| formula | space group | method | volume [Å3/atom] |
|---|---|---|---|
| PtCuC | P3, no. 143 | ML-r2SCAN | 12.7 |
| La$_4$MnGa$_4$BRh | R$\bar{3}$m, no. 166 | ML-r2SCAN | 22.3 |
| Er2Pr3Hf | P4/mmm | ML-r2SCAN | 32.3 |
| ScAu4Li3 | P4/mmm | ML-r2SCAN | 15.9 |
| Li3As2O7 | C2/c | ML-r2SCAN | 12.1 |
| Cr$_3$Fe$_2$Ge$_9$Pd$_{38}$ | P4$_2$/nnm, no. 134 | ML-r2SCAN | 14.6 |
| Ti6Ta3Sn4C6 | R-3m | ML-r2SCAN | 14.2 |
| Li2CuGaF7 | C2/c | ML-r2SCAN | 10.6 |
| ordered Cs$_{0.5}$K$_{0.5}$VH$_2$O$_4$ | P2$_1$, no. 4 | ML-r2SCAN+rVV10 | 13.6 |
| ScCo$_4$Mn$_8$ | I4/mmm, no. 139 | ML-r2SCAN | 13.3 |
| Sc$_2$CuPd$_2$Au | R3, no. 146 | ML-r2SCAN | 16.7 |
| Al$_{10}$Ga$_4$CuO$_{19}$ | Cmc2$_1$, no. 36 | ML-r2SCAN | 11.1 |